These calculated values have been blurred a little, so none is exact

With approximate HSE06, we obtain for C in place of one O atom paired with Hf at an Al site in alpha-Al2O3 a thermodynamic charge transition level (0/-1) from the valence band of 4.5 eV.
With approximate HSE06, we obtain for the La_Hf-Y_Hf pair in HfO2 (Pca21) a 0/-2 level relative to the VBM of 0.56 eV.
With approximate HSE06, we obtain for a Sr_Hf substitution in HfZrO4 (Pc) (an ordered alloy) (remark: the host may rearrange around Sr_Hf(+2); the host may rearrange around Sr_Hf(+1)) a +2/+1 level relative to the VBM of 0.3 eV.
With approximate HSE06, we obtain for the 1NN complex of Al substituting for La with the Si-on-La substitution in hexagonal La2O3 (P-3m1) a +1/-1 charge-state transition energy above the VBM of 4.37 eV.